Surrogate-model predictions

At the ML-r2SCAN meta-GGA level, C interstitial migration in α-quartz GeO2 (q = +2) shows a migration barrier of 1.23 eV.
According to surrogate HSE06 hybrid DFT, diffusion of Si-site O via Si vacancies in 4H-SiC (q = +1) has a migration barrier of 7.56 eV.